K5InMo4O16 [P1], (100) surface; ML-r²SCAN+rVV10; surface energy: 0.42 J/m²
IrRbSe2 [R-3m, No. 166]; ML-HSE06 hybrid DFT; predicted Eg: 1.85 eV
LaBiCl6 [Amm2]; ML-r²SCAN+rVV10; heat of formation: -2.01 eV per atom
DySbO4 [P-1]; ML-r2SCAN meta-GGA; shear elastic modulus: 76 GPa
Ca9Hf5Ti6Zn4O35 [P1], (-412) surface, from the bulk band edges; ML-r2SCAN meta-GGA; valence band maximum below the vacuum level: 6.34 eV
SnCdCu2O3S [Cm, No. 8], neutral sulfur vacancy (V_S), S-rich; ML-r²SCAN+rVV10; defect formation enthalpy ΔHf: 2.07 eV
a-Ge0.24Sb0.22Te0.29Se0.25; ML-r²SCAN+rVV10 (remark: a learned potential made the glass); formation energy E_f: -0.04 eV per atom
SiMn2O4(110) [P42/mbc, No. 135]; ML-r²SCAN+rVV10; valence band maximum below the vacuum level: 4.54 eV
MoCuCa2O6 [P21/c, No. 14]; ML-HSE06, on the structure from r²SCAN+U; high-frequency dielectric constant: 4.99
HfPbBaO4(301) [P212121, No. 19]; ML-r2SCAN meta-GGA; valence band maximum below the vacuum level: 5.05 eV
Mg9Hg3Se4O8 [C2/m]; ML-r²SCAN+rVV10; isotope-pure κph at T = 300 K, averaged over directions (BTE, r2SCAN): 2.66 W/m·K
TaZr2YC2N2 [R-3m, No. 166]; ML-r2SCAN meta-GGA; predicted Eg: 0.00 eV
Rh(001) on MgO(110) (rock salt structure); ML-r²SCAN+rVV10 with HSE06 band edges; n-type Schottky barrier: 3.37 eV
Pb(111) coating on fluorite-structured BaF2(110); ML-r²SCAN+rVV10 with HSE06 band edges; n-type Schottky barrier: 3.76 eV
Al(111) coating on SiO2(110) (rutile type); ML-r²SCAN+rVV10 with HSE06 band edges; n-type Schottky barrier: 3.02 eV
β-AlGaO3/β-In0.5Al1.5O3 heterojunction, coherently strained to (001)-oriented β-Al0.5In0.25Ga1.25O3; an ML model of a dielectric-dependent hybrid with spin–orbit coupling (remark: this method failed a lab check); valence band offset Ev(first layer) − Ev(second layer): 0.16 eV